Surrogate-model predictions

## ferroelectric orthorhombic HfO$_2$, nearest-neighbor W$_{\mathrm{Hf}}$–Y$_{\mathrm{Hf}}$ pair
surrogate HSE06 results
remark: shallow levels aren't counted
double acceptor level (−/2−) above E$_v$: 4.97 eV

## corundum (Al$_2$O$_3$), Al-site Sn next to a vanadium interstitial defect
ML-HSE06 results
remark: shallow levels aren't counted
donor level (+/0) above E$_v$: 5.14 eV

## monoclinic ZrO$_2$, nearest-neighbor As$_{\mathrm{O}}$–Ti$_{\mathrm{Zr}}$ pair
ML-estimated HSE06 results
remark: shallow levels aren't counted
transition level (7+/5+) above E$_v$: 0.85 eV

## Al1 N1, nearest-neighbor Fe$_{\mathrm{Al}}$–Sn$_{\mathrm{Al}}$ pair
ML-HSE06 results
remark: shallow levels aren't counted
transition level (0/2−) above E$_v$: 4.9 eV

## diamond cubic Si (Fd-3m), interstitial Cu next to interstitial Cu
surrogate HSE06 results
remark: shallow levels aren't counted
double donor level (2+/+) above E$_v$: 0.55 eV

## β-Si3N4 (P63/m), B on Si's site next to In on Si's site
ML-estimated HSE06 results
remark: shallow levels aren't counted
acceptor level (0/−) above E$_v$: 0.82 eV

## hexagonal La2O3 (P-3m1), Fe on La's site next to a vacancy of La
estimated HSE06 results
remark: shallow levels aren't counted
donor level (+/0) above E$_v$: 0.86 eV